# Surrogate-model predictions for materials that may not exist

| crystal | symmetry | method | Pugh's ratio B/G |
|---|---|---|---|
| MnCoIrSi | #216 | ML-r²SCAN | 2.50 |